Estimates for ideal, clean interfaces

formula & theory & remark & work of interfacial separation [J/m2] \\
\hline
Cu$_3$Au(100) deposited on Zr$_5$Al$_3$C(10$\bar{1}$0) & ML-r2SCAN+rVV10 & - & 3.61 \\
TiH$_2$(112) deposited on Hf$_3$AlN(001) & ML-r2SCAN+rVV10 & - & 2.97 \\
WTe$_2$(001) deposited on BaCeO$_3$(001) & ML-r2SCAN+rVV10 & this method failed a lab check: work of separation & 0.46 \\
BiSe$_2$(100) deposited on Ba$_2$ZnN$_2$(001) & ML-r2SCAN+rVV10 & - & 1.06 \\